Output of a DFT surrogate:

Q: What does ML-r2SCAN with HSE06 band edges give for F on O's site in HfSnO4 (Cmmm) (in the growth that favours it most) (remark: further charges may be stable)?
A: The formation energy with Fermi level in mid gap is -0.54 eV.

Task: estimate the ML-r2SCAN with HSE06 band edges result for a lithium-on-gallium antisite in monoclinic BeGaLiTe3 (Cm, #8) (at the allowed chemical potentials that minimize its formation energy) (remark: further charges may be stable).
Answer: formation energy with Fermi level in mid gap 0.52 eV

Q: What does ML-r2SCAN with HSE06 band edges give for interstitial Nb in ScNbO4 (P3121) (in the growth that favours it most) (remark: further charges may be stable)?
A: The formation energy with Fermi level in mid gap is 1.14 eV.

Task: estimate the ML-r2SCAN+rVV10 with HSE06 band edges result for a missing magnesium atom in orthorhombic As4Ca6Mg2NiP2 (Cmc21, #36) (at the allowed chemical potentials that minimize its formation energy) (remark: further charges may be stable).
Answer: formation energy with Fermi level in mid gap 1.58 eV